Surrogate-model predictions

ML-predicted r2SCAN+rVV10 run on YPd3(110) on a ZnO(11-20) substrate (remark: this method failed a lab check: work of separation) finished: work of separation = 1.97 J/m²
ML-predicted r2SCAN+rVV10 run on ZrTe3(001) on a FeSn(10-10) substrate finished: work of separation = 0.63 J/m²
ML-predicted r2SCAN+rVV10 run on TaB2(10-11) on a GdSb(100) substrate finished: work of separation = 1.88 J/m²
ML-predicted r2SCAN+rVV10 run on Sr3SnO(110) on a ZrSi2(001) substrate finished: work of separation = 1.02 J/m²